Surrogate-model predictions (not first-principles results).

1. In0.8125Ga0.1875As/InAs on In0.4375Al0.5625As0.5P0.5(001): ML-HSE06 with spin–orbit coupling (remark: this method failed a lab check) valence band offset (first layer relative to the second layer) -0.06 eV
2. Fe13Cu2Si4 (space group C2/m): ML-r2SCAN compression modulus 176 GPa
3. Sr3V6O6N8 (space group P-3): ML-r2SCAN static εr 26.7
4. In0.5Al0.3125Ga0.1875As/Zn0.8125Mg0.1875S0.1875Se0.8125 on In0.25Al0.75As(001): ML-HSE06 with spin–orbit coupling (remark: this method failed a lab check) conduction band offset (second layer relative to the first layer) 0.27 eV
5. La2Pt3AuSb4 (space group P-6m2): ML-r2SCAN compression modulus 107 GPa
6. amorphous SiO2/HfO2 with a dipole layer of Ce oxide (10.9×10¹⁴ cations/cm²): ML-r2SCAN (remark: a learned potential made the glass; this method failed a lab check; the HfO2 is largely crystalline) Vt shift -0.486 V
7. GaAs0.25Sb0.75/MgS0.3125Se0.5625Te0.125 on AlAs(110): ML-HSE06 with spin–orbit coupling (remark: this method failed a lab check) valence band offset (first layer relative to the second layer) 2.24 eV
8. Cu3VS4 (space group P-43m), sulfur-site chlorine (Cl_S): ML-r²SCAN with HSE06 band edges (remark: further charges may be stable) (0/-) charge transition level above the VBM 1.64 eV